# Estimates from a network trained on simulations for materials that may not exist

1. tetragonal Na₁₂Y₄Hf₃S₁₈ (I4̄2m): ML-r2SCAN+rVV10 density-of-states mass m_d* for holes 3.24 m0